Machine-learning estimates, not calculations

## 4H-SiC in P63mc, interstitial Cu next to interstitial K
ML-predicted HSE06 results
remark: shallow levels aren't counted
(2+/0) charge transition level below the CBM: 1.01 eV

## monoclinic HfO₂ in #14, As–Cd defect pair (As_O–Cd_Hf)
estimated HSE06 results
remark: shallow levels aren't counted
(3+/+) charge transition level above the VBM: 2.26 eV

## m-ZrO₂, Si–W defect pair (Si_Zr–W_Zr)
estimated HSE06 results
remark: shallow levels aren't counted
(2+/+) charge transition level above the VBM: 3.24 eV

## zinc-blende GaP in #216, In–Na defect pair (In_Ga–Naᵢ)
estimated HSE06 results
association energy for In_Ga⁰ + Naᵢ⁺ -> (In_Ga-Naᵢ)⁺ (positive = bound): 0.08 eV

## α-quartz GeO₂ in #152, Sn–Na defect pair (Sn_Ge–Naᵢ)
ML-HSE06 results
association energy for Sn_Ge⁰ + Naᵢ⁺ -> (Sn_Ge-Naᵢ)⁺ (positive = bound): 0.09 eV

## ordered Hf₀.₅Zr₀.₅O₂ in #7, Al–As defect pair (Al_Hf–As_Hf), an ordered alloy
surrogate HSE06 results
association energy for Al_Hf⁺ + As_Hf⁺ -> (Al_Hf-As_Hf)²⁺ (positive = bound): 0.45 eV

## diamond cubic Si in #227, Ag–Zn defect pair (Ag_Si–Zn_Si)
ML-HSE06 results
association energy for Ag_Si⁺ + Zn_Si⁰ -> (Ag_Si-Zn_Si)⁺ (positive = bound): 1.73 eV

## cubic Sc2O3 in Ia-3, Re on Sc's site next to a vacancy of Sc
surrogate HSE06 results
remark: shallow levels aren't counted
(-/2-) charge transition level above the VBM: 3.92 eV